Estimated by a model fitted to DFT

With surrogate hybrid DFT (HSE06), we obtain for Pd interstitial migration in hafnium(IV) oxide (Pca2<sub>1</sub>) (polar orthorhombic, q = +1) a migration barrier of 1.81 eV.
Calculations on Sn migration by the vacancy mechanism in MgO (Fm-3m) (rock-salt, on Mg's site, paired with a vacancy of Mg, charge -2) with ML-estimated DFT (r2SCAN) yield a migration barrier of 2.46 eV.